## ScPt6Sb (Fm-3m)
ML-r2SCAN meta-GGA results
reflectivity for light of wavelength 633 nm: 54 %

## Y2RhZn6 (P-6m2)
ML-r2SCAN meta-GGA results
reflectivity for light of wavelength 633 nm: 64 %